Output of a DFT surrogate for possibly hypothetical materials (not calculations):

Within ML-r2SCAN+rVV10, amorphous Ge23Si26Se51 (remark: a learned potential made the glass) is found to have a formation energy E_f of -0.2 eV atom⁻¹.
Within ML-r2SCAN+rVV10, amorphous Ge34Te17Se49 (remark: a learned potential made the glass) is found to have a formation energy E_f of -0.1 eV atom⁻¹.
amorphous Sb21Te24Se55 was studied in ML-r2SCAN+rVV10 (remark: a learned potential made the glass), where its formation energy E_f equals 0.0 eV atom⁻¹.
amorphous Al41Zr34Ca25 oxynitride with 7% N was studied in ML-r2SCAN+rVV10 (remark: a learned potential made the glass), where its formation energy E_f equals -3.3 eV atom⁻¹.
Within ML-r2SCAN+rVV10, amorphous (HfO2)0.62(GeO2)0.26(SiO2)0.12 (remark: a learned potential made the glass) is found to have a formation energy E_f of -3.1 eV atom⁻¹.
amorphous B50H27N23 at 2.489 g/cm³ was studied in ML-r2SCAN+rVV10 (remark: a learned potential made the glass), where its formation energy E_f equals -0.3 eV atom⁻¹.
amorphous Sb15Te9Se76 was studied in ML-r2SCAN+rVV10 (remark: a learned potential made the glass), where its formation energy E_f equals 0.0 eV atom⁻¹.
Within ML-DFT (r2SCAN), amorphous Al46Hf8B36N10 (remark: a learned potential made the glass) is found to have a formation energy E_f of -0.3 eV atom⁻¹.
amorphous (TiO2)0.575(Y2O3)0.149(HfO2)0.276 was studied in ML-r2SCAN+rVV10 (remark: a learned potential made the glass), where its formation energy E_f equals -3.6 eV atom⁻¹.
amorphous Si0.82Al0.11Sr0.07O0.88N0.664 was studied in ML-r2SCAN+rVV10 (remark: a learned potential made the glass), where its formation energy E_f equals -2.1 eV atom⁻¹.
amorphous (SiO2)0.561(Al2O3)0.274(CaO)0.166 was studied in ML-r2SCAN+rVV10 (remark: a learned potential made the glass), where its formation energy E_f equals -3.1 eV atom⁻¹.
Within ML-r2SCAN+rVV10, amorphous (PbO)0.455(Nb2O5)0.162(La2O3)0.136(GeO2)0.247 (remark: a learned potential made the glass) is found to have a formation energy E_f of -2.5 eV atom⁻¹.
amorphous (HfO2)0.68(SnO2)0.16(MgO)0.09(ZrO2)0.07 was studied in ML-r2SCAN+rVV10 (remark: a learned potential made the glass), where its formation energy E_f equals -3.3 eV atom⁻¹.
amorphous Si0.56B0.26Mg0.18O0.404N0.858 was studied in ML-r2SCAN+rVV10 (remark: a learned potential made the glass), where its formation energy E_f equals -1.6 eV atom⁻¹.
Within ML-DFT (r2SCAN), amorphous Fe42Co50B8 (remark: a learned potential made the glass) is found to have a formation energy E_f of 0.1 eV atom⁻¹.
amorphous Ga17Sb45Se38 was studied in ML-r2SCAN+rVV10 (remark: a learned potential made the glass), where its formation energy E_f equals -0.2 eV atom⁻¹.